Estimates, from a fitted model

# ML-estimated bandgap [electron-volts]
KTa3W2O12: 2.08
K3RhSi2O7: 2.87
Sn0.96Cu0.04O2: 3.79
NaSn2P3: 1.41
tetragonal Li0.05K0.95EuCl3 (No. 127): 3.03
Sr3LiSn2O6: 2.96
InS0.89Se0.11Cl: 2.84
BaCdSe2: 2.29
Hg4P2Cl3: 2.02
triclinic Ga5GeSb3S (No. 1): 0.78
Ba2As1.24Sb0.76S5: 1.91
TmPSe: 0.96
Nd2S1.8Te1.2: 1.92
tetragonal Ag0.98H0.02ReO4 (No. 88): 3.14
ZnSc2S2.47Se1.53 (Fd-3m): 1.75
Li2Mn0.8Cu0.2O3: 1.63